Task: estimate the ML-r2SCAN+rVV10 result for the α-Ta(100)/sodalite-type Ca4Al6O13(100) interface (remark: this method failed a lab check).
Answer: work per unit area to separate the interface into two free surfaces 1.45 J m⁻²

Q: What does an ML model of a dielectric-dependent hybrid + spin-orbit coupling give for KTaO3/Ba0.5Ca0.5Sn0.75Ti0.25O3 on a (001) SrTiO3 substrate (remark: this method failed a lab check)?
A: The valence band discontinuity ΔEv (positive if higher in the first layer) is 0.18 eV.

Q: What does ML-hybrid DFT (HSE06) give for melt-quenched amorphous Ta–Al–Si–Y–O–N (14.9 at.% Ta, 10.4 at.% Al, 7.6 at.% Si, 1.7 at.% Y, 54.2 at.% O and 11.1 at.% N) (remark: a learned potential made the glass)?
A: The estimated electronic band gap taking tail states into account is 3.91 eV.

Task: estimate the ML-r2SCAN+U result for MnO8Se2Sr (space group #2).
Answer: me* 0.53 m0

Q: What does ML-r2SCAN+rVV10 give for C4H6DyBrO6 (space group #12)?
A: The me* is 3.7 m0.

Task: estimate the ML-DFT (r2SCAN) result for Al4AuPtSr2 (space group #38).
Answer: shear modulus 38.0 GPa

Q: What does ML-DFT (r2SCAN) give for Au3LuO6 (space group #12)?
A: The me* is 1.46 m0.

Q: What does ML-DFT (r2SCAN) give for Rh in Ru at 400 K?
A: The ΔG_seg (bulk → GB) is -0.20 eV.